formula & space group & system & theory & surface energy [J/m²] \\
\hline
Li$_2$Yb$_3$Mg$_4$In & Pmma & (010) surface plane & ML-r2SCAN meta-GGA & 0.74 \\
Nb$_2$RhB$_2$ & P4/mnc & (201) surface plane & ML-r2SCAN meta-GGA & 2.71 \\